Properties predicted by machine learning for materials that may not exist.

compound	theory	unrelaxed work of separation [J/m²]
ML WSSe (Se side down)/PtTe2	ML-r²SCAN+rVV10	0.28
ML MoSe2/Cd(0001)	ML-r²SCAN+rVV10	0.47
ML PdSe2/HfN(100)	ML-r²SCAN+rVV10	3.71
ML SnSe/Ir(111)	ML-r²SCAN+rVV10	1.81
ML MoTe2/Zr(0001)	ML-r²SCAN+rVV10	1.67
monolayer PtTe2 on VS2	ML-r²SCAN+rVV10	0.34
monolayer BiOI on Re(0001)	ML-r²SCAN+rVV10	0.72
monolayer WSe2 on Pt(111)	ML-r²SCAN+rVV10	0.94
ML Bi2Se3/Pd(100)	ML-r²SCAN+rVV10	2.35
ML GaS/PdTe2	ML-r²SCAN+rVV10	0.22
ML GaTe/NiAl(110)	ML-r²SCAN+rVV10	0.54
monolayer InSe on Cd(0001)	ML-r²SCAN+rVV10	0.37
ML ZrS2/PdTe2	ML-r²SCAN+rVV10	0.26
ML GeSe/Cu(100)	ML-r²SCAN+rVV10	1.34
ML SnO/Sc(10-10)	ML-r²SCAN+rVV10	2.31
ML BiOI/Td-WTe2	ML-r²SCAN+rVV10	0.21